Estimated by a model fitted to DFT

1. cubic Si(100) on orthorhombic CdP2(100): ML-estimated r2SCAN+rVV10 work of separation 1.68 J/m²
2. hexagonal LaGa2(10-12) on sulvanite-type Cu3TaTe4(110): ML-estimated r2SCAN+rVV10 (remark: this method failed a lab check: work of separation) work of separation 1.34 J/m²
3. cubic AlP(110) on orthorhombic PtO2(100): ML-estimated r2SCAN+rVV10 work of separation 2.81 J/m²
4. Fdd2 Ag2O3(010) on P2/c ZnWO4(110): ML-estimated r2SCAN+rVV10 work of separation 1.65 J/m²
5. monoclinic NbAs2(001) on bct In(001): ML-estimated r2SCAN+rVV10 work of separation 1.85 J/m²
6. hexagonal Zr5Ge3(10-10) on cubic YNiBi(110): ML-estimated r2SCAN+rVV10 (remark: this method failed a lab check: work of separation) work of separation 2.59 J/m²
7. Cu3Au-type NbIr3(100) on cubic Laves phase YRh2(110): ML-estimated r2SCAN+rVV10 work of separation 4.47 J/m²
8. CrB-type NiB(111) on NaCl-type PaAs(100): ML-estimated r2SCAN+rVV10 work of separation 2.25 J/m²
9. orthorhombic Cd2GeAs4(001) on monoclinic La2SiO5(100): ML-estimated r2SCAN+rVV10 work of separation 0.55 J/m²
10. tetragonal Ta2B(101) on B2 SmRh(100): ML-estimated r2SCAN+rVV10 work of separation 4.68 J/m²
11. I4/mmm Hf3Te2(001) on Fm-3m BaSe(100): ML-estimated r2SCAN+rVV10 (remark: this method failed a lab check: work of separation) work of separation 0.33 J/m²
12. CsCl-type TiRe(100) on fluorite-type PtIn2(110): ML-estimated r2SCAN+rVV10 work of separation 3.15 J/m²
13. CuZn(110) on Nb2O5(111) (B-type pentoxide structure): ML-estimated r2SCAN+rVV10 (remark: this method failed a lab check: a work of adhesion's change between two substrates) work of separation 0.69 J/m²
14. CuAu-type NbIr(100) on monoclinic LaTaO4(100): ML-estimated r2SCAN+rVV10 (remark: this method failed a lab check: work of separation) work of separation 2.21 J/m²
15. cubic LaPd3(111) on cubic SrMg(111): ML-estimated r2SCAN+rVV10 work of separation 2.35 J/m²
16. orthorhombic Hf3AlN(010) on orthorhombic perovskite LaCrO3(001): ML-estimated r2SCAN+rVV10 (remark: this method failed a lab check: work of separation) work of separation 3.32 J/m²
17. Nb(110) on LiAlO2(100) (γ-LiAlO2 structure): ML-estimated r2SCAN+rVV10 (remark: this method failed a lab check: a work of adhesion's change between two substrates) work of separation 1.24 J/m²
18. C49 ZrSi2(010) on cubic HfN(100): ML-estimated r2SCAN+rVV10 work of separation 2.78 J/m²
19. Fm-3m Rh2P(110) on Fm-3m MnS(100): ML-estimated r2SCAN+rVV10 (remark: this method failed a lab check: work of separation) work of separation 1.3 J/m²
20. monoclinic Nb6C5(11-1) on hexagonal GaN(10-10): ML-estimated r2SCAN+rVV10 (remark: this method failed a lab check: work of separation) work of separation 3.15 J/m²
21. B2 HoHg(100) on tetragonal ZnGa2Se4(001): ML-estimated r2SCAN+rVV10 (remark: this method failed a lab check: work of separation) work of separation 3.02 J/m²
22. orthorhombic HfSi(001) on tetragonal Mo2N(100): ML-estimated r2SCAN+rVV10 work of separation 2.96 J/m²
23. Fm-3m TaC(100) on Fd-3m YNi2(100): ML-estimated r2SCAN+rVV10 work of separation 2.93 J/m²
24. Pm-3m PaIr3(100) on Pm-3m HfIr3(110): ML-estimated r2SCAN+rVV10 work of separation 5.39 J/m²
25. body-centered cubic V(111) on cubic LiI(111): ML-estimated r2SCAN+rVV10 (remark: this method failed a lab check: work of separation) work of separation 1.09 J/m²
26. I41md NbAs(103) on Fm-3m Ir2P(110): ML-estimated r2SCAN+rVV10 work of separation 2.45 J/m²
27. P63/mmc LaSeF(0001) on Pmn21 Cu2HgSiS4(010): ML-estimated r2SCAN+rVV10 work of separation 0.42 J/m²
28. orthorhombic ZrTe5(010) on rhombohedral KSmS2(0001): ML-estimated r2SCAN+rVV10 (remark: this method failed a lab check: work of separation) work of separation 0.27 J/m²
29. hexagonal La(0001) on cubic HfC(100): ML-estimated r2SCAN+rVV10 work of separation 2.2 J/m²
30. FeSi-type PdGa(100) on anti-K2NiF4-type Ca4P2O(001): ML-estimated r2SCAN+rVV10 (remark: this method failed a lab check: work of separation) work of separation 1.24 J/m²
31. InSe(0001) (P63/mmc) on trigonal MgBr2(0001): ML-estimated r2SCAN+rVV10 work of separation 0.17 J/m²
32. cubic AuZn(110) on hexagonal BN(0001): ML-estimated r2SCAN+rVV10 (remark: this method failed a lab check: work of separation) work of separation 0.45 J/m²